Estimates, from a fitted model

# ML-estimated fundamental gap [electron volts]; ML-estimated thermal conductivity [W/(m K)]
C0.9Si0.1 = 4.4 480
Ba2Sr2In2Se3S4 = 2.6 0.76
Si<sub>0.9</sub>Zr<sub>0.1</sub>N<sub>2</sub> = 4.8 28
Cl6 Hg2 Mg1 (C2/m) = 4.4 0.73
BaGa2Si0.9Sn0.1S6 = 3.6 0.8
Ba4ZrAs4 = 0.9 0.9
Bi7 Rb3 Se12 = 0.51 0.63
Ag3 Ga3 S8 Si1 = 2.9 0.61
Cr2 K2 S1 Se5 W1 = 0.9 1.3
Cl1 Cu2 O4 P1 = 2.6 3.1
Mg<sub>0.4</sub>Mn<sub>0.6</sub>SiN<sub>2</sub> = 3.7 10
Ca1 Li1 Sb1 = 1.4 3.0
FeC<sub>2</sub>(HN)<sub>2</sub> = 2.9 4.1
MoS<sub>1.38</sub>Se<sub>0.62</sub> = 1.8 36
Sr<sub>0.15</sub>Pb<sub>2.85</sub>O<sub>4</sub> = 2.2 1.2
EuTl4Se3 = 0.9 0.65
ZnPb3(SeCl2)2 = 2.3 0.46
Cl7 Hf1 N1 Pr1 Rb3 = 4.1 0.50
Ag5 Cs1 S3 = 1.3 0.23
CsMg<sub>0.08</sub>Te<sub>1.92</sub>O<sub>6</sub> = 1.4 2.6
NH4Be2(AlO3)Br2 = 6.1 2.0
Ca6 Cd3 Cr3 O22 S2 = 2.6 1.6
MoSe<sub>1.86</sub>Te<sub>0.14</sub> = 1.4 17
Ag1 Sb3 Se5 (R-3m) = 0.71 0.61